Sr2MnPd4As3 in P-4m2; ML-r²SCAN; wavelength of the reflectance dip 458 nm
MgSc2V4GeIr2 in #216; ML-r²SCAN; wavelength of the reflectance dip 495 nm